Output of a DFT surrogate for possibly hypothetical materials (not calculations):

Calculations on orthorhombic Sr₃As₄(110) on cubic scandium nitride (100) with ML-r2SCAN+rVV10 (remark: this method failed a lab check) yield a separation work of 0.62 J m-2. Calculations on fcc actinium(111) on scheelite-type CaZnF₄(112) with ML-r2SCAN+rVV10 (remark: this method failed a lab check) yield a separation work of 1.78 J m-2. Calculations on P63/mmc Co(10-11) on Pbcn Mo2C(111) with ML-r2SCAN+rVV10 (remark: this method failed a lab check) yield a separation work of 4.42 J m-2. With ML-r2SCAN+rVV10, we obtain for Pm-3m ScPd3(111) on P63mc ZnO(0001)A (remark: this method failed a lab check) a separation work of 2.67 J m-2. With ML-r2SCAN+rVV10, we obtain for P63/mmc Ti2AlN(0001) on Cmce LaOS(111) (remark: this method failed a lab check) a separation work of 2.99 J m-2. Calculations on hexagonal zinc oxide (101̄0) on tetragonal Ba₂OTe(001) with ML-r2SCAN+rVV10 (remark: this method failed a lab check) yield a separation work of 0.86 J m-2. Calculations on δ-NbN(100) on perovskite calcium stannate (010) with ML-r2SCAN+rVV10 (remark: this method failed a lab check) yield a separation work of 2.58 J m-2. With ML-r2SCAN+rVV10, we obtain for I-42d CaGeN2(110) on P-3m1 SnS2(0001) (remark: this method failed a lab check) a separation work of 0.41 J m-2.